A machine-learned model estimated all of the following values to approximate the stated functional; they are not calculations or measurements. Some random noise has been added.

Method: ML-r2SCAN; property: dopant segregation energy (best interface site relative to the semiconductor interior, negative if the interface is preferred); structure: Al (fcc) on Si(110) with an interstitial vanadium atom at the interface (remark: an idealized interface); value: about -3.10 eV.
The value we adopt for the ML-HSE06 defect-pair binding energy (all species neutral, positive for attraction) of Mg on the Ge sublattice as a nearest neighbour of Au on a host lattice site in germanium is 1.02 eV.
When the 1NN complex of the P_Be substitutional defect with Au at an interstitial site in BeO (P63mc) is treated with ML-HSE06, the defect-pair binding energy (all species neutral, positive for attraction) is 2.96 eV.
System: the interface between Ru(0001) and Pd-ended delafossite-type PdCoO2(0001) containing a sheet density of 4.2e14 F atoms per cm² (remark: not checked against measurements); functional: ML-r2SCAN; film-substrate work of separation (including relaxation, with the impurity remaining on the surface where it is more stable): 2.4 J/m2.
If ML-r2SCAN is used for Cu(001) on ζ-Fe2N-type Mo2C(111) with 4.1e14 H atoms per square centimetre where the two meet (remark: not checked against measurements), the resulting relaxed separation work is 2.08 J/m².
For the O interstitial immediately neighbouring a single As atom replacing Si in SiGe (F-43m), ML-HSE06 gives the binding energy (drop in energy from two distant neutral defects to one neutral pair) as about 0.6 eV.
The short answer is that the ML-HSE06 interstitial-to-cluster binding energy for the complex formed when the Fe_i defect joins a cluster of four N substituted next to a vacancy in germanium (remark: all defects neutral) is 1.2 eV.
Turning to a single Ti atom replacing Si paired with Bi substituting for C at nearest-neighbour distance in SiC (P63mc), the ML-HSE06 neutral-pair binding energy (positive when the pair is more stable than its separate neutral parts) amounts to about 1.4 eV.
Q: What is the ML-r2SCAN minimum segregation energy (interface minus semiconductor interior, at the most favourable site) for substitutional C on the Si site sitting between the Ni film and the SiGe(110) surface (remark: an idealized interface)? A: -0.6 eV.
For the association energy (energy released on pairing, with all species neutral) for Li substituting for Mo with the O interstitial as its nearest neighbour in MoS2 (P63/mmc), the ML-HSE06 value is 0.5 eV.
For reference, the ML-HSE06 pair binding energy (neutral charge states, negative if unbound) for the V_P defect paired with the As-on-P substitution at nearest-neighbour distance in InP is 0.7 eV.
We report the ML-HSE06 neutral binding energy (referenced to the two isolated neutral defects, positive if pairing is favoured) for a single P atom replacing S and the Br-on-S substitution on neighbouring sites in bulk 2H-WS2 as 1.28 eV.
This section concerns the HfGe2 (C49)/Si(110) interface with an extra Mn atom between lattice sites (remark: an idealized interface), whose best-site segregation energy (interface minus semiconductor interior) in ML-r2SCAN is -1.85 eV.
ML-r2SCAN predicts the dopant segregation energy for an interstitial Sc atom at the buried interface of Cu-covered Si(111) (remark: an idealized interface) to be about -0.72 eV.
The ML-HSE06 functional places the pair stabilization energy (energy saved by combining two neutral defects into a neutral complex) for a substitutional Sb atom and one Co atom in place of a host Ge atom on neighbouring sites in germanium at 1.7 eV.
The ML-HSE06 functional places the binding energy (energy released when two neutral defects form a neutral pair) for a vacancy on the O sublattice next to substitutional Pd on the Zr site in ZrSiO4 at about 5.0 eV.
In this work, the relaxed separation work (lower of the values for leaving the impurity on the film or on the substrate) for the Ag(111)/ZrO2(111) (baddeleyite structure) interface after the addition of S at 0.43 monolayer coverage (remark: not checked against measurements) at the ML-r2SCAN level is about 0.05 J/m2.
The entry for the dopant-decorated vacancy B3SeV in Ge (Fd-3m) records the ML-HSE06 full dissociation energy (cost of separating the cluster into a vacancy and individual dopants, all neutral) as about 2.7 eV.
